Properties predicted by machine learning for possibly hypothetical materials

Task: estimate the ML-r2SCAN+U result for As3Cr3O16Sb2 (P1).
Answer: CBM effective mass 2.47 m_e

Q: What does ML-DFT (r2SCAN) give for CaN3W (C2)?
A: The CBM effective mass is 1.23 m_e.

Task: estimate the ML-DFT (r2SCAN) result for MgO3Si (Cmcm).
Answer: CBM effective mass 0.41 m_e

Task: estimate the ML-r2SCAN+rVV10 result for Fr5O6At (C2/m).
Answer: CBM effective mass 0.55 m_e